# ML estimates for real and hypothetical materials (not first-principles results)

[ML-r²SCAN] Cu₃VSe₄ (copper vanadium selenide) (I4̄2m): modulus of elasticity in shear = 23.2 GPa
[ML-r²SCAN] I₂InCu₃Si₄ (P4̄m2): modulus of elasticity in shear = 21.7 GPa
[ML-r²SCAN] Zr₇VSi₈O₃₂ (Cm): modulus of elasticity in shear = 74 GPa
[ML-r²SCAN] Pd6BiTe (C2/m): modulus of elasticity in shear = 23.4 GPa
[ML-r²SCAN+U] Ba₇CuFe₈Sb₁₆O₄₄ (Amm2): modulus of elasticity in shear = 36.1 GPa
[ML-r²SCAN+rVV10] copper ruthenium oxide CuRuO₄ (P2/c): modulus of elasticity in shear = 73 GPa
[ML-r²SCAN] W-Mn-Ru compound W₅Mn₄Ru (P4/mmm): modulus of elasticity in shear = 116 GPa
[ML-r²SCAN] Hf2CV (R-3m): modulus of elasticity in shear = 79 GPa
[ML-r²SCAN] Ti₂VZnGa₂Sn (P4/nmm): modulus of elasticity in shear = 67 GPa
[ML-r²SCAN] Y2RhSbO7 (Imma): modulus of elasticity in shear = 103 GPa
[ML-r²SCAN] La₆Zn₂CuNi₅Pt₂ (R3̄): modulus of elasticity in shear = 19.1 GPa
[ML-r²SCAN] Ba2Zr3Pd2Pt3 (P1): modulus of elasticity in shear = 26.4 GPa
[ML-r²SCAN] calcium hafnium zinc oxide CaHfZn₅O₈ (P31m): modulus of elasticity in shear = 36.5 GPa
[ML-r²SCAN] Zr₄Sc₃Ga₆Pt₄Au₂ (Pmmn): modulus of elasticity in shear = 64 GPa
[ML-r²SCAN] Sr₂Si₃O₈ (R3̄c): modulus of elasticity in shear = 49 GPa
[ML-r²SCAN+U] tin palladium chloride SnPdCl₄ (P2/m): modulus of elasticity in shear = 5.1 GPa
[ML-r²SCAN] Li7ScAl7Si8 (Pm): modulus of elasticity in shear = 45.1 GPa
[ML-GGA-PBEsol] barium tungsten rhenium nitride BaWRe₂N₆ (Amm2): modulus of elasticity in shear = 60 GPa
[ML-r²SCAN] Ca-Cu-Ga compound Ca₂Cu₃Ga₂ (C2/m): modulus of elasticity in shear = 29.2 GPa
[ML-r²SCAN] GdTiO2N (Pmn21): modulus of elasticity in shear = 101 GPa
[ML-GGA-PBEsol] AcY2In7IrRh (P-3m1): modulus of elasticity in shear = 38.1 GPa
[ML-r²SCAN] RbMg4In2Ga3Se6S6 (P1): modulus of elasticity in shear = 14.6 GPa
[ML-r²SCAN] lithium boride Li₂B (P3̄m1): modulus of elasticity in shear = 18.3 GPa
[ML-r²SCAN] PdZn5 (Cmmm): modulus of elasticity in shear = 38.9 GPa
[ML-r²SCAN] Co3Si5P (P-3m1): modulus of elasticity in shear = 60 GPa
[ML-r²SCAN] AsPSeSO (P1̄): modulus of elasticity in shear = 7.1 GPa
[ML-r²SCAN] Ca3Cu3SnSe3Cl3F4 (P3): modulus of elasticity in shear = 18.7 GPa
[ML-r²SCAN] Cd₃InAsSe₂S (Pmm2): modulus of elasticity in shear = 18.1 GPa
[ML-r²SCAN+rVV10] La4AsGeS2 (P2/m): modulus of elasticity in shear = 43.5 GPa
[ML-r²SCAN] silver zinc aluminum selenide AgZnAlSe₃ (C222₁): modulus of elasticity in shear = 21.7 GPa
[ML-r²SCAN] ytterbium manganese oxide YbMn₃O₁₂ (P6₃/m): modulus of elasticity in shear = 13.8 GPa
[ML-r²SCAN] lutetium tantalum bismuth oxide Lu₃Ta₄BiO₁₆ (C2/m): modulus of elasticity in shear = 84 GPa